# ML estimates for possibly hypothetical materials (not first-principles results)

1. Nb(110)/KTaO$_3$(110) interface: ML-r2SCAN+rVV10 with HSE06 band edges electron injection barrier -0.39 eV
2. In(101)/Bi$_2$O$_3$(010) interface: ML-r2SCAN+rVV10 with HSE06 band edges electron injection barrier 0.99 eV
3. Pb(111) on SrHfO3(001) (orthorhombic perovskite structure): ML-r2SCAN+rVV10 with HSE06 band edges electron injection barrier 2.07 eV
4. Os(0001) on B2O3(01−11) (trigonal boria structure): ML-r2SCAN+rVV10 with HSE06 band edges electron injection barrier 3.66 eV
5. Os(0001)/NaF(110) interface: ML-r2SCAN+rVV10 with HSE06 band edges electron injection barrier 3.76 eV
6. Rh(111)/Sn-terminated SrSnO$_3$(010) interface: ML-r2SCAN+rVV10 with HSE06 band edges electron injection barrier 1.28 eV
7. Tl(0001)/SnO2-terminated BaSnO$_3$(001) interface: ML-r2SCAN+rVV10 with HSE06 band edges electron injection barrier -0.14 eV
8. Pd(001)/Hf-terminated SrHfO$_3$(010) interface: ML-r2SCAN+rVV10 with HSE06 band edges electron injection barrier 3.15 eV
9. Sb(0001)/La$_2$SiO$_5$($\bar{1}$01) interface: ML-r2SCAN+rVV10 with HSE06 band edges electron injection barrier 3.51 eV
10. Zr(0001)/Sc$_2$Si$_2$O$_7$(111) interface: ML-r2SCAN+rVV10 with HSE06 band edges electron injection barrier 1.57 eV
11. Cr(110) on MgAl2O4(001) (spinel structure): ML-r2SCAN+rVV10 with HSE06 band edges electron injection barrier 2.68 eV
12. In(101)/SrF$_2$(111) interface: ML-r2SCAN+rVV10 with HSE06 band edges electron injection barrier 3.13 eV
13. Pd(001)/LaInO$_3$(100) interface: ML-r2SCAN+rVV10 with HSE06 band edges electron injection barrier 2.00 eV
14. Cu3Au(111) on BeAl2O4(100) (olivine structure): ML-r2SCAN+rVV10 with HSE06 band edges electron injection barrier 5.32 eV
15. CuAu(101)/MgWO$_4$($\bar{1}$11) interface: ML-r2SCAN+rVV10 with HSE06 band edges electron injection barrier 0.93 eV
16. Os(0001) on MgF2(100) (rutile structure): ML-r2SCAN+rVV10 with HSE06 band edges electron injection barrier 3.25 eV